ML estimates for materials that may not exist (not first-principles results):

ML-DFT (r2SCAN) predicts that Nb3Rh on an amorphous silica substrate (remark: a learned potential made the glass; this method failed a lab check) has an effective work function of 4.01 eV. ML-DFT (r2SCAN) predicts that crystalline Pd3Ir on amorphous ZrO2 with 2 O/nm² between them (remark: a learned potential made the glass; this method failed a lab check) has an effective work function of 5.34 eV.